Approximate values from a learned model for materials that may not exist (not calculations).

According to ML-r2SCAN+rVV10, In3As5F12 in P63mc, No. 186 has a mean electron effective mass of 1.3 electron masses.

According to ML-r2SCAN+rVV10, CuP2F8 in C2/m, No. 12 has a mean electron effective mass of 12 electron masses.

According to ML-DFT (r2SCAN), Li2CaTiO4 in I-42m, No. 121 has a mean electron effective mass of 2.3 electron masses.

At the ML-r2SCAN+rVV10 level, Fr2AsI5 in I4mm shows a mean electron effective mass of 0.6 electron masses.

According to ML-r2SCAN+rVV10, C14H28MnN2O12S2 in P-1 has a mean electron effective mass of 6 electron masses.

At the ML-DFT (r2SCAN) level, Li3Ho2F9 in P63/mmc, No. 194 shows a mean electron effective mass of 0.9 electron masses.

At the ML-DFT (r2SCAN) level, Ba3Rh2SO9 in P63/mmc shows a mean electron effective mass of 4 electron masses.

According to ML-DFT (r2SCAN), Hg3Sb4O9 in R3m, No. 160 has a mean electron effective mass of 0.9 electron masses.

According to ML-r2SCAN, without spin-orbit coupling, over all directions, Mg4HfN4 in I4/m has a mean electron effective mass of 0.4 electron masses.

At the ML-r2SCAN+rVV10 level, C3H3NO2S2 in Cm, No. 8 shows a mean electron effective mass of 4 electron masses.

According to ML-r2SCAN+U, CaTeSnO5 in Aea2, No. 41 has a mean electron effective mass of 0.8 electron masses.

At the ML-DFT (r2SCAN) level, BiTh2TaO8 in I-42m, No. 121 shows a mean electron effective mass of 1.5 electron masses.